Estimates from a network trained on simulations for possibly hypothetical materials

MgZr2O5 [Cmce], Mg vacancy migration, ion charge: 2, path: the easiest by ML-HSE06 on a learned potential's paths => migration barrier 1.55 eV
(0001) Li2OsI6 surface [R-3] by ML-r²SCAN+D4 => ionization energy 5.88 eV
Ca0.62Si0.19Hf0.19O1.38 glass by ML-r²SCAN with HSE06's shift (remark: a learned potential made the glass; this method failed a lab check) => estimated Tauc gap 5.53 eV
(1 0 2) Ba2TiTaS6 surface [Pnc2] by ML-DFT (r2SCAN) => work function 4.11 eV